Estimates for ideal, clean interfaces

| formula | method | work of separation [J/m²] |
|---|---|---|
| rhombohedral gallium fluoride (01-12) on monoclinic scandium tantalate (010) | ML-predicted r2SCAN+rVV10 | 0.98 |